These calculated values have been blurred a little, so none is exact

{"formula": "HfO2", "sg": "Pca21", "case": "Sr on Hf's site next to a vacancy of O", "xc": "approximate HSE06", "transition level above valence band (-2/-4) [eV]": 5.59}
{"formula": "wurtzite AlN", "sg": "P63mc", "case": "C_N-V_Al complex", "xc": "approximate HSE06", "remark": "C_N–v_Al(+3) can rearrange into a lower defect; C_N–v_Al(+3) may not be converged; C_N–v_Al(+2) can rearrange into a lower defect; C_N–v_Al(+2) may not be converged; C_N–v_Al can rearrange into a lower defect", "distance of the +3/+2 level below the conduction band [eV]": 4.57}
{"formula": "α-Al2O3", "case": "Mg on Al's site next to Zn on Al's site", "xc": "approximate HSE06", "fixed-charge binding energy for Mg_Al(-1) + Zn_Al(0) → Mg_Al–Zn_Al(-1) [eV]": 0.09}
{"formula": "4H-silicon carbide", "case": "vanadium dopant on a Si site next to a S dopant on a C site", "xc": "approximate HSE", "complex binding energy (S_C^{•} + vanadium_Si′ ⇌ (S_C-vanadium_Si)^{×}, > 0 is attractive) [eV]": 1.59}
{"formula": "wurtzite GaN", "case": "In on the Ga sublattice next to a single Fe atom replacing Ga", "xc": "approximate HSE06", "transition level above valence band (+1/0) [eV]": 0.27}